# Surrogate-model predictions

According to ML-HSE06, RbAlPo₂ (#15) has an estimated band gap of 2.1 eV.